Please note that all values here are machine-learned estimates of the indicated method's results, not actual calculations or measurements. Some random noise has been added.

Checked the ML-predicted HSE06 association energy (energy released on pairing, with all species neutral) for S on the O sublattice paired with a single Sc interstitial at nearest-neighbour distance in monoclinic HfO2 and got 0.7 eV.
The ML-predicted r2SCAN result for the segregation energy (dopant energy at the best interface site minus that inside the semiconductor) of substitutional Sb on the Ge site where CoSi meets Ge(111) (remark: an idealized interface) is about -0.9 eV.
For Nb at an interstitial site and a substitutional In atom in adjacent positions in the Si lattice (remark: all defects neutral), ML-predicted HSE06 gives the binding energy as about 1.6 eV.
ML-predicted HSE06 predicts the pair stabilization energy (energy saved by combining two neutral defects into a neutral complex) for a single Ru interstitial and a single Re atom replacing Ge side by side in Ge to be about 2.1 eV.
In the case of the N_Si substitutional defect at an interface site in the VN/Si(111) stack (remark: an idealized interface), the segregation energy per atom (most stable interface position minus a position inside the semiconductor) from ML-predicted r2SCAN is about -1.3 eV.
For the overall cluster binding energy (all species neutral, positive when more stable than the fully separated parts) of a vacant site bordered by one As and two Mg in substitutional positions in Ge, ML-predicted HSE06 yields 4.35 eV.
The entry for the first-neighbour pair formed by Ru occupying one Ge site and the Sr-on-Si substitution in SiGe (remark: all defects neutral) records the ML-predicted HSE06 pairwise binding energy as 1.9 eV.
The table lists the ML-predicted HSE06 defect-pair binding energy (all species neutral, positive for attraction) for Cl at an interstitial site and one Y atom in place of a host Ge atom in adjacent positions in the germanium lattice as 2.6 eV.
With the ML-predicted HSE06 functional, the defect-pair binding energy for a defect pair in SiGe with a single P atom replacing Si next to a single Hf interstitial (remark: all defects neutral) works out to 0.4 eV.
The predicted pair binding energy (neutral charge states, negative if unbound) for Sn on a host lattice site in the first coordination shell of the Nb interstitial in germanium, using ML-predicted HSE06, is about 0.3 eV.
As for amorphous Al2Ti2O7 on Si(001) with Te on a host lattice site at the interface (remark: an idealized interface; a learned potential made the glass), the bulk-to-interface transfer energy (dopant energy at the best interface site minus that in the semiconductor) with ML-predicted r2SCAN comes out at -0.85 eV.
The ML-predicted HSE06 pair binding energy for the first-neighbour pair formed by an extra W atom between lattice sites and the H-on-F substitution in fluorite CaF2 (remark: all defects neutral) is 3.9 eV.
For one Mo atom in an interstitial position at the boundary between Si(001) and a film of Yb (remark: an idealized interface), the segregation energy (final minus initial energy as the dopant leaves the semiconductor interior for the best interface site) expected from ML-predicted r2SCAN is -1.2 eV.
[ML-predicted r2SCAN] The best-site segregation energy for a substitutional Zn atom at the boundary between SiGe(110) and a film of TaMoN (remark: an idealized interface) is -0.03 eV.
Applied to hexagonal La2O3 in which the O vacancy has captured an interstitial H atom, ML-predicted HSE06 gives the pair dissociation energy (energy needed to split the neutral pair into isolated neutral defects) as 2.8 eV.
When an interface holding O at a dose of 1.1e15 cm^-2 between CoAl(110) and MoB2(10-14) (rhombohedral MoB2 structure) (remark: not checked against measurements) is treated with ML-predicted r2SCAN, the relaxed separation work is 0.7 J/m2.
Property: total vacancy-dopant binding energy; system: a single Te2B2V defect in Si (remark: all defects neutral); ML-predicted HSE06 value: 7.0 eV.
For the relaxed work of separation (impurity left on the energetically preferred surface) for spinel-type MgGa2O4(001) covered first with 8.7 atoms of Ti per square nanometre and then with Rh(001) (remark: not checked against measurements), the ML-predicted r2SCAN value is 3.0 J/m².
